# Approximate values from a learned model (not calculations)

Compound & Method & Remark & Young's modulus (Y) [GPa] \\
\hline
amorphous Al67La33 oxynitride with 52% N & ML-r2SCAN+rVV10 & a learned potential made the glass & 125 \\
a-B$_{0.6}$La$_{0.4}$O$_{1.5}$ & ML-r2SCAN+rVV10 & a learned potential made the glass & 68 \\
amorphous Lu$_{0.63}$Ni$_{0.34}$Si$_{0.03}$ alloy & ML-r²SCAN & a learned potential made the glass; the modulus is about 15% above a fully relaxed glass's & 62 \\
a-Ge$_{0.9}$Sr$_{0.1}$O$_{1.9}$ & ML-r2SCAN+rVV10 & a learned potential made the glass & 52.4 \\
amorphous P oxynitride with 46% N & ML-r2SCAN+rVV10 & a learned potential made the glass & 111 \\
a-Hf$_{0.58}$Al$_{0.25}$Mg$_{0.17}$O$_{1.705}$ & ML-r2SCAN+rVV10 & a learned potential made the glass & 149 \\
a-Zn$_{0.51}$W$_{0.27}$Sn$_{0.14}$In$_{0.08}$O$_{1.72}$ & ML-r2SCAN+rVV10 & a learned potential made the glass & 76 \\
a-Al$_{0.59}$Zr$_{0.36}$Li$_{0.05}$O$_{1.63}$ & ML-r2SCAN+rVV10 & a learned potential made the glass & 143 \\